Rough figures, taken from calculations and perturbed at random

hexagonal BN, Mg on B's site next to Si on B's site; approximate HSE06; ε(+2/+1) referenced to the valence band edge 0.21 eV
4H-SiC in P63mc, B on Si's site next to Cl on C's site; approximate HSE06; ε(+2/+1) above the valence band maximum 1.76 eV
β-Ga2O3, nearest-neighbor pair of the Ga vacancy and N replacing an O atom; approximate HSE06 (remark: N_O–v_Ga(+1) can rearrange into a lower defect; N_O–v_Ga can rearrange into a lower defect); location of ε(+1/-3) above the valence band edge 3.28 eV
monoclinic HfO2 in P21/c, 1NN complex of Sn at a site normally held by Hf with S on the O sublattice; approximate HSE06 (remark: a level of S_O–Sn_Hf may be missing); ε(+2/0) above the valence band maximum 1.53 eV
diamond, one H atom in an interstitial position and Al at a site normally held by C on neighbouring sites; approximate HSE06; transition level for -1/-2 relative to the VBM 4.85 eV
SiGe, ordered as zinc blende (the real alloy is random), complex of the Si monovacancy and the Si vacancy at nearest-neighbour separation; approximate HSE06 (remark: v_Si–v_Si(+1) can rearrange into a lower defect; v_Si–v_Si(0) can rearrange into a lower defect; v_Si–v_Si can rearrange into a lower defect); ε(+1/0) referenced to the valence band edge 0.42 eV
sapphire (Al2O3), N occupying one O site as a nearest neighbour of a single Mg atom replacing Al; approximate HSE06 (remark: Mg_Al–N_O(-2) is lower with its parts further apart); (-1/-2) level measured from the valence band maximum 4.01 eV
wurtzite AlN, Si occupying one Al site and Sc substituting for Al side by side; approximate HSE06; E(0/-1) − E_VBM 5.25 eV